# Machine-learning estimates (not first-principles results)

compound; space group; functional; result
orthorhombic lanthanum promethium scandium oxide LaPmSc2O6; Pnma; ML-r²SCANh; electronic part of the relative permittivity (εel) 4.31
rhombohedral Ru3Si4O10(O2); R-3m; ML-r²SCAN; high-frequency dielectric constant ε∞ (r2SCAN) 5.14